Surrogate-model predictions

## Fm-3m Ir(111) on Cmcm NbB(001)
ML-r²SCAN+rVV10 results
work of separation: 5.13 J/m²

## Pb(001) deposited on ZnF$_2$(100)
ML-r²SCAN+rVV10 results
remark: this method has passed no lab check, and failed one on pairs that react
work of separation: 0.39 J/m²

## rhombohedral LaAlO$_3$(11-20) on top of cubic Y$_2$O$_3$(110)
ML-r²SCAN+rVV10 results
work of separation: 1.8 J/m²

## Pm-3m LuMg(100) on Pnnm RuAs2(010)
ML-r²SCAN+rVV10 results
remark: this method failed a lab check: work of separation
work of separation: 3 J/m²

## NaCl-type HoN(100) on top of hexagonal CdS(11-20)
ML-r²SCAN+rVV10 results
work of separation: 0.78 J/m²

## monoclinic CuAl(001) on top of tetragonal SnF$_4$(001)
ML-r²SCAN+rVV10 results
remark: this method failed a lab check: work of separation
work of separation: 1.68 J/m²

## Sn(100) deposited on Sr-terminated SrZrO$_3$(101)
ML-r²SCAN+rVV10 results
remark: this method failed a lab check: a work of adhesion's change between two substrates
work of separation: 0.79 J/m²

## Pm-3m HoMg(100) on P4/mmm PdHg(111)
ML-r²SCAN+rVV10 results
work of separation: 3.36 J/m²

## hexagonal Cr$_2$AlC(10-10) on top of hexagonal Tc(10-10)
ML-r²SCAN+rVV10 results
work of separation: 3.11 J/m²

## cubic YB$_{12}$(100) on top of orthorhombic CdP$_2$(100)
ML-r²SCAN+rVV10 results
remark: this method failed a lab check: work of separation
work of separation: 1.29 J/m²

## bct In(101) on top of face-centered cubic Au(110)
ML-r²SCAN+rVV10 results
work of separation: 2.13 J/m²

## cubic ZrN(100) on top of orthorhombic ScAlN$_2$(110) [wurtzite (10-10)]
ML-r²SCAN+rVV10 results
remark: this method failed a lab check: work of separation
work of separation: 1.67 J/m²

## Fm-3m ZrN(100) on I4/m Ga2Te5(101)
ML-r²SCAN+rVV10 results
remark: this method failed a lab check: work of separation
work of separation: 1.23 J/m²

## tetragonal NbP(001) on top of hexagonal NbN(10-10)
ML-r²SCAN+rVV10 results
work of separation: 3.9 J/m²

## hexagonal WC(11-20) on top of orthorhombic Ti$_6$Ge$_5$(110)
ML-r²SCAN+rVV10 results
work of separation: 4.36 J/m²

## Pm-3m SrTl(111) on R-3c AlF3(0001)
ML-r²SCAN+rVV10 results
remark: this method failed a lab check: work of separation
work of separation: 1.56 J/m²